# Values estimated by a neural network (not simulated directly)

When half-Heusler CePdBi is calculated with ML-r2SCAN+rVV10 and HSE06, the ion-clamped dielectric constant is 16.9. When Ra3 Sn2 Sr1 (space group Pmc2$_1$) is calculated with ML-r2SCAN, the ion-clamped dielectric constant is 15.5. When Ga1 Hf1 O5 Sc1 (space group Pm) is calculated with ML-r2SCAN, the ion-clamped dielectric constant is 4.00. We ran ML-HSE06 on Ba2 C1 F2 N2 (space group P$\bar{3}$m1) and found that its ion-clamped dielectric constant is 2.60. We ran ML-r2SCAN+U and HSE06 on Bi2 Cl1 O4 Sc1 (space group P4/mmm) and found that its ion-clamped dielectric constant is 5.08. We ran ML-HSE06 on Cd1 Hf1 Nb2 O8 (space group C2/c) and found that its ion-clamped dielectric constant is 4.53. We ran ML-r2SCAN on Ba5 H18 K2 Zn3 (space group R$\bar{3}$m) and found that its high-frequency dielectric constant ε$_∞$ (r2SCAN) is 3.80. We ran ML-r2SCAN+U and PBEsol+U on Ti2VO5 (space group C2/c) and found that its ion-clamped dielectric constant is 11.5.